Output of a DFT surrogate:

Q: What does ML-r2SCAN give for Y2IrCSi4 (Amm2)?
A: The rigidity modulus is 65 GPa.

Task: estimate the ML-r2SCAN result for SrTaNbSe6 (I4/mcm).
Answer: rigidity modulus 15 GPa

Task: estimate the ML-r2SCAN result for CdIn2SnO6 (R3).
Answer: rigidity modulus 61 GPa

Task: estimate the ML-LDA result for Au8Ru (I4/mmm).
Answer: rigidity modulus 30 GPa